crystal	symmetry	system	method	remark	energy of defect formation with the Fermi level at the gap centre [eV]
orthorhombic Ba₃B₂Sb₄	Pnnm	native Ba interstitial (Baᵢ), under the most favorable growth conditions for the defect	ML-r2SCAN with HSE06 band edges	further charges may be stable	2.48